ML estimates for known or invented materials (not calculations):

Calculations on amorphous Y74Fe16Si10 oxide with ML-r²SCAN+rVV10 (remark: a learned potential made the glass) yield a density of 4.95 g cm⁻³. Calculations on Bi_Ra in Ra2BiScO6 (radium bismuth scandium oxide) in Fm-3m, no. 225 with ML-DD-RSH-CAM (remark: further charges may be stable) yield an ε(0/-1) − Ev of 3.61 eV.